Estimated by a model fitted to DFT

Formula  Method  Work of separation W_sep [J/m²]
Fdd2 Ba₃P₄(010) on R3m InSe(0001)  ML-r2SCAN+rVV10  0.4
P6/mmm BaAg₅(101̄0) on P6₃/mmc Ho(101̄0)  ML-r2SCAN+rVV10  2.3